Machine-learning estimates, not calculations

ML-HSE06 run on B4 ZnO, Al-on-Zn substitution next to a Ti-on-Zn substitution finished: binding energy for neutral defects (positive means attraction) = -0.54 eV
ML-estimated HSE06 run on zircon-type HfSiO4, Ta-on-Hf substitution next to a Ti-on-Hf substitution finished: binding energy for Fermi level at the conduction band minimum (positive means attraction) = -1.73 eV